These calculated values have been blurred a little, so none is exact

approximate DFT (r2SCAN) run on InP [F-43m], vanadium migration by the interstitial mechanism, zinc-blende, charge +3, unpaired electrons: 2 (remark: The program warned of excitonic_instability at the lowest form or on the highest hop, so an electronic state may not be the lowest) finished: energy barrier for three-dimensional migration = 1.4 eV
approximate hybrid DFT (HSE06) run on orthorhombic YF3 [Pnma], interstitial silicon diffusion, q=+4 (remark: 1 of the search's elastic bands or relaxations gave no result, which could hide a lower path) finished: barrier to migration in the [0 1 0] direction = 2.08 eV
approximate hybrid DFT (HSE06) run on zinc-blende ZnS [F-43m], V(Zn)-mediated Cu(Zn) diffusion, q=-2, unpaired electrons: 1 finished: energy barrier for three-dimensional migration = 1.26 eV
approximate DFT (r2SCAN) run on bixbyite Y2O3 [Ia-3], interstitial platinum diffusion, q=+2 finished: energy barrier for three-dimensional migration = 1.58 eV
approximate DFT (r2SCAN) run on BN [F-43m], Cr migration by the interstitial mechanism, zinc-blende, charge +2, unpaired electrons: 2 finished: energy barrier for three-dimensional migration = 2.58 eV
approximate DFT (r2SCAN) run on monoclinic HfO2 [P21/c], interstitial potassium diffusion, q=+1 finished: barrier to migration in the [0 1 0] direction = 2.07 eV
approximate DFT (r2SCAN) run on C [Fd-3m], Ga migration by the interstitial mechanism, diamond-cubic, charge +1 finished: barrier to migration in the [0 1 1] direction = 3.85 eV
approximate hybrid DFT (HSE06) run on BeO [P63mc], Ti migration by the interstitial mechanism, wurtzite, charge +4 (remark: In r2SCAN another form that isn't compact lies up to 0.1 eV below the one that the barrier counts from) finished: 2D migration barrier in the (0 0 1) plane = 1.37 eV
approximate DFT (r2SCAN) run on fluorite-type CoSi2 [Fm-3m], V(Co)-mediated Pt(Co) diffusion finished: energy barrier for three-dimensional migration = 3.23 eV
approximate hybrid DFT (HSE06) run on rutile SnO2 [P42/mnm], interstitial tungsten diffusion, q=+3, unpaired electrons: 1 (remark: r2SCAN's barrier changed by +0.36 eV from the smaller supercell to the larger, so it may not be converged in the cell's size; In r2SCAN, at the lowest form, a mostly filled level lies 0.40 eV above the host's conduction edge, so with that method's gap the defect may not hold this charge there) finished: 2D migration barrier in the (0 0 1) plane = 1.93 eV
approximate hybrid DFT (HSE06) run on rhombohedral YOF [R-3m], interstitial hydrogen diffusion, q=+1 finished: 2D migration barrier in the (0 0 1) plane = 0.48 eV
approximate DFT (r2SCAN) run on ZrO2 [P21/c], B migration by the interstitial mechanism, monoclinic, charge +3 finished: barrier to migration in the [0 0 1] direction = 0.19 eV
approximate hybrid DFT (HSE06) run on Si, interstitial potassium diffusion, q=+1 finished: energy barrier for three-dimensional migration = 1.57 eV
approximate DFT (r2SCAN) run on SiC [P63mc], Fe migration by the interstitial mechanism, 4H, charge 0, unpaired electrons: 2 finished: 2D migration barrier in the (0 0 1) plane = 1.99 eV
approximate DFT (r2SCAN) run on SiO2 [P3221], Cu migration by the interstitial mechanism, α-quartz, charge +1 finished: barrier to migration in the [0 0 1] direction = 0.13 eV
approximate hybrid DFT (HSE06) run on bixbyite Sc2O3 [Ia-3], interstitial arsenic diffusion, q=-1 finished: energy barrier for three-dimensional migration = 0.88 eV